Estimates, from a fitted model

Each compound, then its ML-estimated Poisson's ratio
ZrTiNO, 0.27
TmAsH4 [I41/amd], 0.26
Ga0.015Si0.5Ge0.5C1.017, 0.17
TaC2, 0.22
ScBr3 [R-3, #148], 0.24
Ti6V4Hf7N3, 0.28
PrFe2, 0.32
CeFeGa, 0.30
Ga3H12KN2, 0.26
TiNbCP, 0.22
As0.92Co4Sb3.5Sn8.5, 0.27
Rb3PBr6, 0.29
Ti2Mn4Ge3S15, 0.24
Sm0.2Tb0.8, 0.28
Nb2BC, 0.21
Al0.16Sn0.64Co6.32W0.88 [Pm-3m], 0.31
EuAlNi4, 0.30
ZrSi2Ge, 0.21
Zr4TiP4C, 0.23
La2.38Ho0.62VO7, 0.30
ErPt4, 0.33
Cs2RbCoCl5, 0.30
Al0.8Co6.004Zn0.316W0.88, 0.31
Ca6Tm23, 0.25
Co1.8Ni1.2W3C, 0.29
Ta4Co0.536Ru2.144 [R-3m, #166], 0.32
Zn2LiNiN2 [P4_2/mnm, #136], 0.30
Ti2SnSi, 0.27
Ta3Al2, 0.24
Co2SnH2O5, 0.30
Y12SnO20, 0.29
Cs2GeSeCl10, 0.27